Calculated results with some random noise added

## α-quartz SiO2, Mg on Si's site next to interstitial Na
approximate HSE06 results
remark: the host may rearrange around Mg_Si–Na_i(-3); Mg_Si–Na_i(-3) may not be converged; at or just beyond a band edge in HSE06
transition level above valence band (-1/-3): 8.18 eV

## cubic GaAs, As_Ga-Mg_Ga pair
approximate HSE06 results
(0/-1) level measured from the valence band maximum: 1.05 eV

## rutile SnO2, Sb at a site normally held by Sn next to one Ta atom in place of a host Sn atom
approximate HSE06 results
binding energy, neutral complex from neutral partners: -0.45 eV

## bcc W, vacancy-mediated Ti_W (V_W partner)
approximate r2SCAN results
energy barrier for diffusion (excluding formation) (in all three dimensions): 1.43 eV

## bulk hexagonal BN, Al atom occupying a B site paired with N at a B site
approximate HSE06 results
E_B (neutral): 0.19 eV

## 4H-SiC, nearest-neighbor pair of interstitial F and substitutional S on the C sublattice
approximate HSE06 results
E_C − ε(+3/+1): 3.76 eV

## sphalerite-type CdTe, nearest-neighbor pair of a V_Cd vacancy and substitutional fluorine on the tellurium sublattice
approximate HSE06 results
binding energy (positive if they attract) (Fermi level at the conduction band's bottom): 1.28 eV

## ZnTe (F-43m), nearest-neighbour configuration of a vacancy on the Te sublattice and P at a site normally held by Te
approximate HSE06 results
remark: the host may rearrange around P_Te–v_Te(-1); P_Te–v_Te can rearrange into a lower defect
thermodynamic charge transition level (+1/-1) from the valence band: 1.57 eV

## rutile GeO2 (P42/mnm), nearest-neighbor pair of N at an O site and a Ga atom occupying a Ge site
approximate HSE06 results
binding energy (positive if they attract) (between neutral defects): 0.41 eV

## monoclinic HfO2, Cu_i interstitial
approximate HSE06 results
transition level above valence band (+2/+1): 2.25 eV

## wurtzite GaN, single S atom replacing N adjacent to F on the N sublattice
approximate HSE06 results
binding energy evaluated at the conduction band's bottom: 1 eV

## baddeleyite (ZrO2), Hf on Zr's site next to Y on Zr's site
approximate HSE06 results
neutral complex dissociation energy: -0.44 eV